Values estimated by a neural network for materials that may not exist (not calculations):

## Y4GaC2Bi in P-6m2
ML-r²SCAN results
E_form: -0.62 eV per atom

## Zr3O3N2 in Cmcm, (110) facet, from the bulk band edges
ML-HSE06 results
valence band maximum below the vacuum level: 6.17 eV

## Sc5GeTe4 in I4/m
ML-r²SCAN results
ħω_p: 3.51 eV

## interface of BaGeO3 with Pb0.5Ca0.5ZrO3 grown on KTaO3(001)
an ML model of a dielectric-dependent hybrid+SOC results
remark: this method failed a lab check
band offset VBM(BaGeO3) − VBM(Ca0.5Pb0.5ZrO3): -0.96 eV

## MgBeSe2 in P2/m
ML-r²SCAN+rVV10 results
E_form: -1.07 eV per atom

## RbErZnTe3 in Cmcm
ML-r²SCAN+rVV10 results
shear modulus G: 14.8 GPa

## NbVMoRu in P4mm
ML-r²SCAN results
ħω_p: 4.26 eV

## Al(111)/Si-terminated La2SiO5(010)
ML-r²SCAN+rVV10 with HSE06 band edges results
Schottky barrier to the conduction band: 1.58 eV

## IrSn2 on c-BN(001)
ML-r²SCAN with HSE06 band edges results
remark: this method failed a lab check
Schottky barrier to the conduction band: 3.40 eV

## tetragonal GeO2(100)/SnO2(101) heterojunction
ML-r²SCAN+rVV10 with HSE06 band edges results
band offset VBM(GeO2) − VBM(SnO2): 0.16 eV

## Ta0.53La0.47O1.378N0.435 glass
ML-r²SCAN results
remark: a learned potential made the glass
energy of formation per atom: -2.76 eV per atom

## Y3Mg2Pt3 in P63/mcm, (10-10) facet
ML-r²SCAN results
surface energy: 1.17 J/m^2

## BaPb(AlO3)2 in R-3
ML-HSE06 results
estimated VBM–CBM gap: 3.76 eV

## Mn3Ge in P63/mmc, (11-22) facet
ML-r²SCAN results
O adsorption energy (r2SCAN): -1.38 eV

## Ta4Ir5Sb5 in I-4
ML-r²SCAN results
static k value: 22.6

## YCr(PO4)2 in P-3
ML-r²SCAN+U and HSE06 results
static k value: 14.4

## PtSe2(0001)/ZnSb2O6(101) interface
ML-r²SCAN+rVV10 with HSE06 band edges results
remark: this method failed a lab check
Schottky barrier to the conduction band: 0.01 eV

## AlV9S18 in P-3m1
ML-r²SCAN results
shear modulus G: 37.1 GPa

## InSnTe3 in P-31m, Zn_{Sn}
ML-HSE06 results
remark: further charges may be stable
(+/0) defect level above the top of the valence band: 0.17 eV

## amorphous Dy2O3 on 4H-SiC
ML-r²SCAN with hybrid band edges results
remark: a learned potential made the glass; this method failed a lab check; 4f levels left out
conduction band offset (Dy2O3 minus 4H-SiC): -0.31 eV

## cubic C(111)/BaNb2O6(010) heterojunction
ML-r²SCAN+rVV10 with HSE06 band edges results
band offset VBM(C) − VBM(BaNb2O6): 1.91 eV

## K2Ta2Mn6CoO18 in C2/c
ML-r²SCAN+U+rVV10 results
estimated VBM–CBM gap: 0.99 eV

## Mg(OH)2 in P-3m1
ML-r²SCAN+rVV10 results
bulk modulus: 60 GPa

## interface of β-Ga1.5In0.5O3 with β-Ga0.5Al1.5O3 grown on β-Al0.25In0.5Ga1.25O3(010)
an ML model of a dielectric-dependent hybrid+SOC results
remark: this method failed a lab check
band offset CBM(β-Al1.5Ga0.5O3) − CBM(β-In0.5Ga1.5O3): 1.68 eV